Estimates, from a fitted model

For each compound: ML-estimated C11 [GPa]; ML-estimated Hill shear modulus [GPa]; ML-estimated Debye temperature θ_D [K]; ML-estimated bulk modulus [GPa]; ML-estimated highest optical mode frequency [cm^-1]
GaAs6, 81 29.0 277 43.4 285
aluminum monoxide, 210 66 656 127 710
CaMgF4, 134 35.6 483 79 503
Ca(HSe)2, 42.3 10.1 206 20.3 2611
CrFe4B2Pt, 294 95 443 225 552
SrMg2Al2Ga2Te9, 46.6 16.9 197 29.3 349
RbP3, 28.7 7.7 187 12.9 610
Ba4Ir3IO12, 160 37.1 281 100 719
LiClO3, 52 15.5 352 27.4 997
strontium bromate, 56 16.2 257 31.9 827
TlSbO4, 232 62 363 163 745
Ba0.05Sr0.95F2, 121 33.8 370 69 302
TbAl8Fe4, 259 80 506 120 405
GaP0.95Sb0.05, 131 53 429 85 376
Tl3Nb2Mo5, 262 73 284 163 267
TlPt, 154 39.0 188 112 144
Ni2C, 287 72 448 218 740
TaTiW, 288 76 304 198 284
NaClF4, 30.0 8.5 228 17.6 670
Na3Cd3NiF11, 114 25.0 338 69 482
Sr6Na23, 10.6 2.86 147 7.8 158
Rh0.2Ni0.8Ge2, 191 49.5 331 128 265
Ba2Cu7.43Al1.57, 94 23.9 239 62 283
SmFeNi, 118 31.0 240 92 235
P3Cu, 151 50.0 431 80 498
NiSO2, 157 43.4 436 75 901
Zr5Ni4Hg, 176 36.8 250 126 229
CeCu4Sb12, 118 33.8 234 68 203
LaAl4GePO12, 229 71 608 155 1076
Ge3B [Pm-3m], 140 44.8 348 87 510
Li4MnW2ClO11, 106 29.4 358 58 1016
S3Fe2, 87 37.9 376 62 409